Properties predicted by machine learning for materials that may not exist (not first-principles results).

Compound & Space group & System & Functional & Remark & Result \\
\hline
crystalline PdTi gate on a-HfO$_{2}$, interfacial oxygen 7 nm⁻² & - & - & ML-r²SCAN & a learned potential made the glass & work of separation with slabs frozen at the interface geometry 4.12 J/m^2 \\
BeTe (110) contacted by OsB$_{2}$ & - & - & ML-r²SCAN with HSE06 band edges & this method failed a lab check & n-type barrier height 1.52 eV \\
Pt$_{2}$GaMnLa$_{3}$S$_{10}$ & R32, no. 155 & point defect V$_{La}$ & ML-r²SCAN with HSE06 band edges & further charges may be stable & transition level ε(0/-) measured from the VBM 0.39 eV \\
MoSiZr & I4mm, no. 107 & (112) facet & ML-r²SCAN & - & surface energy γ 2.10 J/m^2 \\
InSr$_{2}$GeSe$_{5}$ & Cmcm, no. 63 & - & ML-r²SCAN & - & G 20.9 GPa \\
ZnMoO$_{4}$ (zinc molybdate) & R$\bar{3}$, no. 148 & - & ML-r²SCAN+rVV10 & - & predicted bandgap 4.11 eV \\
amorphous Ga87Mg13 oxide & - & - & an ML model of a learned potential & - & mass density (ρ) 4.12 g cm⁻³ \\
Y2Co4GaGe3 & P-4m2 & Ga and Ge on each other's sites, charge: 0 & ML-r²SCAN & - & site-exchange energy for two neighboring atoms 0.01 eV \\
AsS$_{2}$ (100)/PbBr$_{2}$ (001) junction & - & - & ML-r²SCAN+rVV10 & this method failed a lab check & work of separation 0.28 J/m^2 \\
La3AuIn2Mn2Te8 & P-1 & - & ML-r²SCAN+rVV10 & - & isotope-pure κ$_{ph}$ at T = 300 K, averaged over directions (BTE, r2SCAN) 0.46 W m-1 K-1 \\
AgAu$_{3}$ & P$\bar{4}$m2, no. 115 & - & ML-r²SCAN & - & formation enthalpy -0.02 eV atom⁻¹ \\
amorphous SiO$_{2}$/HfO$_{2}$ stack with an oxide layer whose cations are 75% radium and 25% magnesium & - & - & ML-r²SCAN & a learned potential made the glass; this method failed a lab check; the HfO2 is largely crystalline & Vth change -0.997 V \\